Output of a DFT surrogate for real and hypothetical materials.

| compound | symmetry | theory | result |
|---|---|---|---|
| cubic Cu1 Rh2 Sb1 | #225 | ML-r²SCAN | plasma frequency 5.07 eV |
| monoclinic Ba2 Pd3 Zn1 | #8 | ML-r²SCAN | plasma frequency 2.89 eV |
| tetragonal Al1 Sb3 V2 | #115 | ML-r²SCAN | plasma frequency 1.33 eV |
| orthorhombic Br1 F3 La4 Si4 | #63 | ML-r²SCAN | plasma frequency 1.87 eV |
| rhombohedral Au12 Ba2 F5 | #166 | ML-r²SCAN | plasma frequency 3.24 eV |
| orthorhombic Ag1 Au2 Ga1 | #26 | ML-r²SCAN, from the Fermi surface | direction-averaged plasma frequency 6.45 eV |
| Li2Sc12TaGaMo9 | F-43m | ML-r²SCAN | plasma frequency 2.26 eV |
| tetragonal Hf4 Mg1 Ti5 | #123 | ML-r²SCAN | plasma frequency 2.44 eV |